compound  method  remark  effective work function [eV]
Nb3Ir on amorphous Al2O3  ML-r²SCAN  a learned potential made the glass; this method failed a lab check  3.9
NbSn gate on amorphous HfO₂  ML-r²SCAN  a learned potential made the glass; this method failed a lab check  4.3